Within ML-DFT-HSE06, ScAg2Br6 [C2/m] is found to have an estimated bandgap energy of 0.0 eV.

Cu2O2Sc3Ti3 [P3m1] was studied in ML-DFT-HSE06, where its estimated bandgap energy equals 0.0 eV.

AsHNaO6Sb [R3] was studied in ML-DFT-HSE06, where its estimated bandgap energy equals 4.5 eV.

Ba2F7Tl3 [I4/mmm] was studied in ML-DFT-HSE06, where its estimated bandgap energy equals 4.7 eV.

Cu8Ge3PtRh4 [R3m] was studied in ML-DFT-HSE06, where its estimated bandgap energy equals 0.0 eV.

Bi8O5Sb2Te10 [P42/mmc] was studied in ML-HSE06+D3, where its estimated bandgap energy equals 0.2 eV.

AlCrIn2O6 [R3] was studied in ML-DFT-HSE06, where its estimated bandgap energy equals 3.7 eV.

Within ML-DFT-HSE06, C12H16ClP3O2S [P21/c] is found to have an estimated bandgap energy of 4.4 eV.

Within ML-DFT-HSE06, Fe2S14Sb7Sm [Cm] (remark: 4f levels left out) is found to have an estimated bandgap energy of 1.7 eV.

Within ML-DFT-HSE06, CaHfNiO12P3 [R3c] is found to have an estimated bandgap energy of 0.5 eV.

Within ML-DFT-HSE06, Ag2NbO6Ta [P4/mmm] is found to have an estimated bandgap energy of 2.7 eV.

Within ML-DFT-HSE06, AcBrF2 [R-3m] is found to have an estimated bandgap energy of 6.3 eV.

AlIr2O4 [I41/amd] was studied in ML-DFT-HSE06, where its estimated bandgap energy equals 0.0 eV.

Br3C2F6Pr [P-1] was studied in ML-DFT-HSE06 (remark: 4f levels left out), where its estimated bandgap energy equals 4.7 eV.

Within ML-DFT-HSE06, Ba3P2S8 [P21/c] is found to have an estimated bandgap energy of 3.2 eV.

Within ML-DFT-HSE06, HgRhS2 [R-3m] is found to have an estimated bandgap energy of 0.4 eV.

Within ML-DFT-HSE06, O16S2Se3Te3 [P-1] is found to have an estimated bandgap energy of 4.5 eV.

Within ML-DFT-HSE06, BO8TcTe [Pnna] is found to have an estimated bandgap energy of 4.0 eV.

Within ML-DFT-HSE06, Cs7MgTe5F23 [P-1] is found to have an estimated bandgap energy of 2.4 eV.

Within ML-DFT-HSE06, Ba3GaO20PbTiV5 [R-3] is found to have an estimated bandgap energy of 4.1 eV.

K2LiNbSe4 [Fddd] was studied in ML-DFT-HSE06, where its estimated bandgap energy equals 2.6 eV.

O11Rb3Sb3Y4 [Cmc21] was studied in ML-DFT-HSE06, where its estimated bandgap energy equals 2.3 eV.

Within ML-GW (G0W0 from r²SCAN), BePt3S4 [P42/mmc] is found to have an estimated bandgap energy of 1.6 eV.

Within ML-DFT-HSE06, AsSe4Tl3 [Pnma] is found to have an estimated bandgap energy of 1.5 eV.